Estimates from a network trained on simulations for known or invented materials (not simulated directly)

We ran ML-r2SCAN+U+rVV10 shifted to the HSE06 gap on KLiMoCl6 (C2) and found that its birefringence (λ = 589 nm) is 0.180.
When RbLi2InI6 (R-3) is calculated with ML-r2SCAN+rVV10 shifted to the HSE06 gap, the birefringence (λ = 589 nm) is 0.043.
We ran ML-r2SCAN shifted to the HSE06 gap on NaY(SO4)2 (P21/m) and found that its birefringence (λ = 589 nm) is 0.051.
When C8H16HgO6S2 (C2/c) is calculated with ML-r2SCAN+rVV10 shifted to the HSE06 gap, the birefringence (λ = 589 nm) is 0.124.